Machine-learned estimates follow: all values approximate what the named method would give, and none is a calculation or measurement. Some random noise has been added.

The value we adopt for the surrogate r2SCAN dopant segregation energy (best interface site relative to the semiconductor interior, negative if the interface is preferred) of an interface between palladium and germanium(100) containing selenium on the Ge sublattice (remark: an idealized interface) is -2.33 eV.
Estimated bulk-to-interface segregation energy for one oxygen atom in an interstitial position sitting between the zirconium disilicide film and the germanium(111) surface (remark: an idealized interface) (surrogate r2SCAN): about -1.6 eV.
Going by surrogate r2SCAN, the dopant segregation energy (best interface site relative to the semiconductor interior, negative if the interface is preferred) for an interstitial ruthenium atom in the interfacial region of LaOs$_2$/silicon(111) (remark: an idealized interface) should be -2.2 eV.
The surrogate r2SCAN data give the segregation energy per dopant atom for tellurium occupying one Si site at the interface that silicon(100) forms with Au$_2$Ga (relaxed from COD 1510410) (remark: an idealized interface) as -2.04 eV.
Surrogate r2SCAN best-site segregation energy for the hydrogen interstitial where a-TiO$_2$ meets silicon(100) (remark: an idealized interface; a learned potential made the glass): -0.6 eV.
The interface segregation energy obtained with surrogate r2SCAN for the Na_i defect at the plane of contact between Er$_5$Si$_3$ (Mn5Si3 type) and silicon(111) (remark: an idealized interface) is -1.8 eV.
Question: For a single tantalum interstitial at an interface site in the molybdenum/silicon(100) stack (remark: an idealized interface), what is the segregation energy per dopant atom in surrogate r2SCAN? Answer: -2.60 eV.
As for dititanium nitride on germanium(111) with an interstitial tantalum atom at the interface (remark: an idealized interface), the segregation energy (minimum dopant energy over interface sites minus its energy within the semiconductor) with surrogate r2SCAN comes out at -2.7 eV.
In this work, the segregation energy (best interface site versus semiconductor bulk, negative values favour pile-up) for the F_i defect at the boundary between silicon(111) and a film of Yb$_3$Ge$_5$ (remark: an idealized interface) at the surrogate r2SCAN level is -2.3 eV.
